Within ML-r2SCAN+rVV10, Ni$_{16}$MgCa$_3$S$_{20}$ (space group #156) is found to have a transverse sound speed of 2.87 km/s. Sc2Zn2Ag2AuIn (space group P-4m2) was studied in ML-r2SCAN meta-GGA, where its transverse sound speed equals 1.83 km/s. CdVAsO6 (space group P-1) was studied in ML-r2SCAN+U, where its transverse sound speed equals 3.12 km/s. Within ML-r2SCAN meta-GGA, Rh$_5$Pd$_2$MnMg$_4$ (space group #160) is found to have a transverse sound speed of 2.81 km/s. Within ML-r2SCAN meta-GGA, NiCaAs (space group #198) is found to have a transverse sound speed of 2.41 km/s. tetragonal PuZr2InN (space group P4/mmm, tetragonal) was studied in ML-r2SCAN meta-GGA, where its transverse sound speed equals 2.50 km/s. Tl3TaTe4 (space group I-43m) was studied in ML-r2SCAN+rVV10, where its transverse sound speed equals 0.976 km/s. Within ML-r2SCAN meta-GGA, TiGa$_4$Mg$_2$ (space group #139) is found to have a transverse sound speed of 2.93 km/s.